| crystal | space group | system | theory | formation energy [eV] |
|---|---|---|---|---|
| La2Ti2O7 (lanthanum dititanate) | Pnnm | neutral V_La defect, La-rich limit | ML-r²SCAN+U | 12.96 |
| Cr4Sc6Ge10N5 | Cmmm | neutral V_Ge defect, Ge-rich limit | ML-DFT-PBEsol | 0.53 |
| La5CaS6 | C2/m | neutral V_S defect, S-rich limit | ML-r²SCAN+rVV10 | 5.28 |
| Cr5AlHfGe2 | C2/m | neutral V_Ge defect, Ge-rich limit | ML-DFT-r2SCAN | 2.50 |
| VZnAgO4 | Pnma | neutral Vac_V defect, V-rich limit | ML-DFT-r2SCAN | 11.82 |
| Pt2NiZr3 | C2/c | neutral V_Ni defect, Ni-rich limit | ML-DFT-r2SCAN | 1.86 |
| Sn2NiCaS2O4 | R-3c | neutral V_O defect, O-rich limit | ML-DFT-r2SCAN | 3.67 |
| Al18V3Si2W3 | R3m | neutral Vac_Al defect, Al-rich limit | ML-DFT-r2SCAN | 0.78 |
| FeAlYCaO6 | Pc | neutral V_O defect, O-rich limit | ML-DFT-r2SCAN | 1.71 |
| ScTiPdPt | F-43m | neutral Pt vacancy, Pt-rich | ML-DFT-r2SCAN | 2.44 |
| Si2As2O7 | Fdd2 | neutral O vacancy, O-rich | ML-DFT-r2SCAN | 3.62 |
| PtTi6C4 | Cmcm | neutral V_C defect, C-rich limit | ML-DFT-r2SCAN | 1.97 |